# Properties predicted by machine learning for materials that may not exist (not calculations)

* orthorhombic Au4Cu10HfIn3 [#58]: ML-DFT-r2SCAN sunlight absorbed by an opaque piece 30 %
* hexagonal Ga9Ge12La6Ru2Sb3V2 [#187]: ML-DFT-r2SCAN sunlight absorbed by an opaque piece 45 %
* hexagonal Rh3ScSi2 [#191]: ML-DFT-r2SCAN sunlight absorbed by an opaque piece 39 %
* hexagonal AuMgTm [#189]: ML-DFT-r2SCAN sunlight absorbed by an opaque piece 34 %